# Learned estimates of DFT results for real and hypothetical materials (not first-principles results)

Ti6ScZr2As3 (C2/c)
functional: ML-r2SCAN
orientation-averaged linear expansion coefficient α(300 K): 9.1 ppm/K

Ca2CdAs2 (Cmc21), (010) surface
functional: ML-r2SCAN+rVV10
γ_surf: 0.96 J/m2

IrSc6Sb2 (P-62m)
functional: ML-r2SCAN, quasi-harmonic to first order
αV/3 at room temperature (r2SCAN): 11.7 ppm/K

Sb8Se3 (R-3m)
functional: ML-HSE06
predicted bandgap: 0.00 eV